However they are worded, all statements below give machine-learned estimates of the named method's results, not calculations or measurements. Some random noise has been added.

System: N on P's site next to interstitial O in zinc-blende InP (F-43m); functional: estimated hybrid DFT (HSE06); pairing energy (neutral pair from neutral constituents, positive = bound): 0.7 eV.
If you need the pair binding energy (isolated defects minus complex) for neutral defects for C on Ge's site next to N on O's site in rutile GeO2 (P42/mnm), estimated hybrid DFT (HSE06) gives 1.6 eV.
Estimated hybrid DFT (HSE06) predicts the binding energy (positive if they attract) (between neutral defects) for In on W's site next to interstitial B in 2H-WS2 (P63/mmc) to be about 2.6 eV.
For a substitutional Re impurity at the Sr site next to a substitutional Au impurity at the Ti site in tetragonal SrTiO$_{3}$, estimated hybrid DFT (HSE06) gives the binding energy E$_{b}$ (energy cost of separating the pair) for neutral pair from neutral constituents as 3.5 eV.
The estimated hybrid DFT (HSE06) value of the Eb (positive = bound) for neutral defects for a defect pair of a Si atom occupying an O lattice site and Ta in an interstitial position in corundum (Al2O3) is 5.6 eV.
The value we adopt for the estimated hybrid DFT (HSE06) binding energy (positive if they attract) (between neutral defects) of Mo on Sn's site next to interstitial Zr in alpha-SnO (P4/nmm) is 0.3 eV.
Property: neutral complex binding energy; system: an adsorbed Cl atom and Na substituting for Mo in adjacent positions in the 1L MoSe2 lattice; estimated hybrid DFT (HSE06) value: 1.2 eV.
Within the estimated hybrid DFT (HSE06) approximation, the E_bind (neutral defects, energy cost of separating the pair) for a vacancy of O next to Ta on Be's site in wurtzite BeO (P63mc) takes the value 1.1 eV.
Next is N on Sb's site next to interstitial Cr in zinc-blende GaSb (F-43m), where estimated hybrid DFT (HSE06) puts the complex binding energy for neutral defects (isolated defects minus complex) at about 2.5 eV.
The E_bind for neutral defects (positive = bound) obtained with estimated hybrid DFT (HSE06) for the vacancy–calcium complex (V_Zn–Ca_Ga) in IGZO (InGaZnO4) (P2/m, ordered arrangement of the alloy atoms) is about -0.4 eV.
For the binding energy (positive if they attract) (between neutral defects) of a silicon-for-antimony substitution paired with a chlorine interstitial defect (Si_Sb–Cl_i) in gallium antimonide, estimated hybrid DFT (HSE06) yields about 0.9 eV.
The estimated hybrid DFT (HSE06) functional places the pairing energy (neutral defects, positive means attraction) for C on In's site next to Pd on In's site in zinc-blende InP (F-43m) at 0.6 eV.
With the estimated hybrid DFT (HSE06) functional, the Eb for neutral defects (energy cost of separating the pair) for Ag on Y's site next to interstitial C in cubic Y2O3 (Ia-3) works out to 3.7 eV.
The estimated hybrid DFT (HSE06) number for the binding energy E_b for neutral defects (positive if bound) of the (As_N + S_i) complex in sinoite (Si2N2O) is about 1.9 eV.
The estimated hybrid DFT (HSE06) prediction for the binding energy (neutral defects, positive = bound) of the Ru_i–La_Ga pair in wurtzite gallium(III) nitride (P63mc) is 0.76 eV.
What does estimated hybrid DFT (HSE06) give for the pairing energy for neutral defects (energy released on pairing) of the (Agᵢ–Moᵢ) defect complex in ceria (CeO₂) (Fm3̄m, no. 225)? 0.7 eV.
The pair binding energy (neutral pair from neutral constituents, positive = bound) for interstitial Al next to interstitial F in zinc-blende AlAs (F-43m), according to estimated hybrid DFT (HSE06), is 2.0 eV.
This section concerns the (Se_As–Cu_i) defect complex in aluminum arsenide, whose binding energy of the complex (energy cost of separating the pair) for neutral pair from neutral constituents in estimated hybrid DFT (HSE06) is 0.3 eV.
